Compound  Symmetry  Case  Method  Remark  Result
a-La<sub>2</sub>O<sub>3</sub>–SiO<sub>2</sub>–Al<sub>2</sub>O<sub>3</sub> (45 mol% La<sub>2</sub>O<sub>3</sub>, 47.3 mol% SiO<sub>2</sub>, 7.6 mol% Al<sub>2</sub>O<sub>3</sub>)  -  -  ML-DFT (r2SCAN)  a learned potential made the glass  formation energy -3.5 eV per atom
film of NiSi<sub>2</sub> on β-Ga<sub>2</sub>O<sub>3</sub>(010)  -  -  ML-r2SCAN with HSE06 band edges  this method failed a lab check  n-type Schottky barrier 0.4 eV
R-3m CaCN2(01-12) on P42/mnm GeO2(110)  -  -  ML-r2SCAN+rVV10 with HSE06 band edges  -  VBM of the film relative to the substrate 1.9 eV
Sc3NiC  Pm-3m  (310) surface  ML-r2SCAN+rVV10  -  γ<sub>surf</sub> 1.6 J m-2
a-SiO<sub>2</sub>/a-HfO<sub>2</sub> (oxide layer: 75% Sr + 25% Ba)  -  -  ML-DFT (r2SCAN)  a learned potential made the glass; this method failed a lab check; the HfO2 is largely crystalline  gate threshold voltage shift -1.23 V
a-Al<sub>2</sub>O<sub>3</sub>–La<sub>2</sub>O<sub>3</sub>–SiO<sub>2</sub> (40.7 mol% Al<sub>2</sub>O<sub>3</sub>, 36.3 mol% La<sub>2</sub>O<sub>3</sub>, 23 mol% SiO<sub>2</sub>)  -  -  an ML model of a learned potential  -  mass per unit volume 4.5 g/cm³
C<sub>9</sub>H<sub>7</sub>RbO<sub>7</sub>(001) surface  I-4c2  from the bulk band edges  ML-r2SCAN+rVV10  -  ionization potential (IP) 5.8 eV
Mg<sub>2</sub>Fe(BO<sub>3</sub>)<sub>2</sub>  P-1  -  ML-r2SCAN+U  -  ΔH<sub>f</sub> -2.7 eV per atom
Mg<sub>16</sub>Fe<sub>3</sub>Ag<sub>3</sub>Pd<sub>14</sub>Au<sub>4</sub>  P4/mmm  -  ML-DFT (r2SCAN)  -  bulk modulus B 107 GPa
Zr-Zn-Al compound Zr<sub>6</sub>ZnAl  I4/mmm  -  ML-DFT (r2SCAN)  -  ΔH<sub>f</sub> -0.2 eV per atom
amorphous Sc<sub>2</sub>Zr<sub>2</sub>O<sub>7</sub> in contact with 1L MoS<sub>2</sub>  -  -  ML-r2SCAN with hybrid band edges  a learned potential made the glass; this method failed a lab check  ΔE<sub>c</sub> (barrier for electrons) 2.3 eV
Mg-Hf-Ni compound MgHf<sub>2</sub>Ni<sub>2</sub>  P4/mbm  (211) surface  ML-DFT (r2SCAN)  -  electron work function 3.9 eV
BaGeF<sub>6</sub> (barium hexafluorogermanate)  R-3m  S at the F position (S<sub>F</sub>)  ML-hybrid DFT (HSE06)  further charges may be stable  acceptor ionization energy (0/−) 5.2 eV
Rb<sub>2</sub>UW<sub>2</sub>Br<sub>4</sub>O<sub>7</sub>  P2  -  ML-hybrid DFT (HSE06)  -  predicted bandgap 2.1 eV
ZnO (zinc(II) oxide)  R3m  (11-20) surface  ML-DFT (r2SCAN)  -  ionization potential (IP) 6.1 eV
Mg<sub>2</sub>AsF(101) surface  I4<sub>1</sub>/amd  from the bulk band edges  ML-hybrid DFT (HSE06)  -  ionization potential (IP) 4.4 eV